- ReO$_3$ contact to Ge (100): ML-r²SCAN interface energy -0.41 J/m²
- LuRu$_2$Si$_2$ in I4/mmm: ML-r²SCAN formation energy -0.94 eV per atom
- Nb$_4$Zn$_3$Cu$_2$Ni$_3$Ru$_6$ in P4/mmm: ML-r²SCAN shear modulus 95 GPa
- Hf$_2$PtPdGe$_2$ in I-42d, calculated at 300 K: ML-r²SCAN isotopically pure lattice thermal conductivity 11.4 W/(m K)
- PbO$_2$ in Pnnm, (100) facet, from the bulk band edges: ML-HSE ionization potential 8.69 eV
- Sc$_2$Al$_2$Ni$_3$O$_9$ in Fd-3m: ML-HSE predicted band gap 4.62 eV
- BaPd$_3$Si$_5$ in C2: ML-GGA-PBEsol resistivity at 300 K 39.3 μΩ cm
- junction between InAsP (31.25% P) and GaAsP (31.25% P), pseudomorphic on InP(001): ML-HSE06 with spin–orbit coupling (remark: this method failed a lab check) electron barrier from the first layer into the second 0.37 eV
- monolayer WSe2 on CoSi2(111): ML-r2SCAN+rVV10 unrelaxed work of separation 0.38 J/m²
- Ag (110)/1L-InSe junction: ML-r2SCAN+rVV10 unrelaxed work of separation 0.62 J/m²
- film of TiH$_2$ (101) on Ba$_3$TiS$_5$ (001): ML-r2SCAN+rVV10 with HSE06 band edges (remark: this method failed a lab check) electron barrier 0.48 eV
- InAl4As5 in I-4: ML-r2SCAN+rVV10 predicted band gap 1.84 eV
- amorphous HfO$_2$ covered by VBa: ML-r²SCAN (remark: a learned potential made the glass; this method failed a lab check) effective work function 3.27 eV
- Ti5Mn3N2 in R-3m, neutral N vacancy, N-rich: ML-r²SCAN formation energy 4.12 eV
- Ti35Cu9Ge22C7 in P-62m, (10-10) surface: ML-r²SCAN work function 4.54 eV
- Na$_4$YSb$_3$Se$_8$ in R-3m, (10-11) facet: ML-r2SCAN+rVV10 ionization potential 4.56 eV
- melt-quenched amorphous (ZnO)$_{0.534}$(WO$_3$)$_{0.33}$(Ga$_2$O$_3$)$_{0.136}$: ML-r²SCAN (remark: a learned potential made the glass) static dielectric constant 11.3
- Pm-3m KMgH3(110) on I4/mmm Sr2TiO4(001): ML-r2SCAN+rVV10 (remark: this method failed a lab check) work of separation 0.62 J/m²
- Mo$_2$Si$_3$As$_3$SeS$_3$ in P-6, temperature: 300: ML-r2SCAN+D4 mean lattice thermal conductivity with one isotope of each element at 300 K by the Boltzmann equation in r2SCAN 51 W/(m K)
- junction between InGaAs (87.5% In) and Al$_{0.8125}$Ga$_{0.1875}$As$_{0.4375}$Sb$_{0.5625}$, pseudomorphic on GaSb(001): ML-HSE06 with spin–orbit coupling (remark: this method failed a lab check) electron barrier from the first layer into the second 1.14 eV
- melt-quenched amorphous Ta$_{47}$P$_{30}$H$_{23}$ (at.%, 2.007 g/cc): ML-r2SCAN+rVV10 (remark: a learned potential made the glass) Young's modulus 147 GPa
- In$_{11}$Ta$_3$O$_{24}$ in P1: ML-r²SCAN predicted band gap 2.44 eV
- Pb (100)/1L-Bi$_2$Se$_3$ junction: ML-r2SCAN+rVV10 unrelaxed work of separation 0.41 J/m²
- V$_3$Pt contact to AlN (0001): ML-r²SCAN interface energy 2.45 J/m²
- Pb(OH)I in Pnma, Se on I's site: ML-r2SCAN with HSE06 band edges (remark: further charges may be stable) transition level above valence band (0/-1) 1.09 eV
- ZnBe$_2$Se$_3$ in Pna2$_1$: ML-DD-RSH-CAM with spin-orbit coupling predicted band gap 4.24 eV
- Fm-3m NaI(100) on R3m SnTe(11-20): ML-r2SCAN+rVV10 with HSE06 band edges valence offset (film less substrate) -1.89 eV
- amorphous Hf81Nb19 oxide: ML-r2SCAN+rVV10 (remark: a learned potential made the glass) density 8.49 g/cm³
- Hg3AsSe4I in P63mc, (10-10) surface: ML-r2SCAN+rVV10 ionization potential 5.69 eV
- solid solution of tin in rhodium at a temperature of 850 K: ML-r²SCAN free energy of segregation to grain boundaries -0.52 eV
- VTe$_2$/1L-GaSe junction: ML-r2SCAN+rVV10 with HSE06 band edges (remark: this method failed a lab check) electron barrier 1.42 eV
- PtSbAs in Pbca, (111) facet: an ML model of the study of adsorption in HSE06+D4 (starting from r2SCAN's structures) adsorption energy of O by HSE06+D4 1.05 eV